monoclinic ordered K1.5Na0.5Te (space group C2) by ML-r²SCAN+rVV10 → predicted band gap E_g 2.46 eV
orthorhombic Y6CoRh5 (space group Cmmm) by ML-r2SCAN meta-GGA → predicted band gap E_g 0.00 eV